Values estimated by a neural network for known or invented materials (not first-principles results)

Within ML-r2SCAN+rVV10, VH$_2$(111) grown on CaSc$_2$O$_4$(001), coincidence cell 2 is found to have a closest atomic contact across the interface of 1.98 Å.

Within ML-r2SCAN+rVV10, CaMg$_2$Bi$_2$(0001) grown on CdCN$_2$(11-20) is found to have a closest atomic contact across the interface of 2.07 Å.